Surrogate-model predictions for real and hypothetical materials (not calculations)

CrAsS4 in P-1; ML-r2SCAN+rVV10; valence-band hole effective mass 2.86 m_e
CuCrTiO4 in P2/m; ML-r2SCAN+U; valence-band hole effective mass 3.4 m_e
Cs2ReBr2Cl4 in C2/m; ML-r2SCAN+rVV10; valence-band hole effective mass 4.9 m_e
Sr9Ca3B4P4O12 in P21; ML-r2SCAN; valence-band hole effective mass 1.93 m_e
DySc3Bi4Br24 in I4/mmm; ML-r2SCAN+rVV10; valence-band hole effective mass 2.52 m_e
Ta6F18NiHgN4S5Sb2 in P-1; ML-r2SCAN+rVV10; valence-band hole effective mass 3.3 m_e
MgCu5Ge3P2Br12 in P21/c; ML-r2SCAN+rVV10; valence-band hole effective mass 4.3 m_e
CaZnMnF6 in P-31c; ML-r2SCAN+U; valence-band hole effective mass 19.3 m_e